compound; space group; system; method; VBM depth below vacuum [eV]
LaBiO4; P21/c; (101) surface; ML-r²SCAN+rVV10; 6.59
C9H7NOS2(111) surface; #14; -; ML-r²SCAN+rVV10; 5.34
CaZn2Te2N6(100) surface; #12; -; ML-r²SCAN+rVV10; 4.86
AgFeInTe3; I-42d; (110) surface; ML-r²SCAN+rVV10; 5.10
SnMg2S3(100) surface; #12; -; ML-r²SCAN+rVV10; 4.66
Hf2Ti4Pt3Se6O12; P1; (02-1) surface; ML-r²SCAN; 5.79
C6H8N12Zn(311) surface; #12; -; ML-r²SCAN+rVV10; 6.51
rippite (KNbSi2O7); -; (100) facet; ML-r²SCAN; 5.76
Zn4TeO3(102) surface; #121; -; ML-r²SCAN; 5.64
AgZn(SO4)2(20-1) surface; #12; -; ML-r²SCAN; 8.00
Ca3AlN3(100) surface; #14; -; ML-r²SCAN; 2.23
NaMg2BiTe4(010) surface; #7; -; ML-r²SCAN+rVV10; 5.51
Sr6MgAl6HfO18(10-17) surface; #148; -; ML-r²SCAN; 4.95
ZnSiF6; R-3; (11-20) surface; ML-r²SCAN+rVV10; 10.24
Al2SeO6; P-31m; (10-13) surface; ML-r²SCAN; 7.76
Mg3Be2HgTe5Se; R3m; (11-20) surface; ML-r²SCAN+rVV10; 5.61
MnHfO3(10-10) surface; #148; -; ML-r²SCAN+U; 5.12
CdAl4As4S; P1; (001) surface; ML-r²SCAN+rVV10; 5.51
lead titanate(100) surface; #38; -; ML-r²SCAN+rVV10; 5.61
C24H14O; P21; (001) surface; ML-r²SCAN; 4.81
CaGaS2; I-42d; (110) surface; ML-r²SCAN+rVV10; 4.55
CuNb2O6; P21/c; (001) surface; ML-r²SCAN+U; 7.72
zinc sulfide(10-10) surface; #152; -; ML-r²SCAN; 6.14
TlScZr2S6(0001) surface; #162; -; ML-r²SCAN; 5.46